an ML model of a learned potential predicts that melt-quenched amorphous (SiO₂)₀.₈₃₇(Ta₂O₅)₀.₁₆₃ has a mass density (ρ) of 3.5 g/cm3.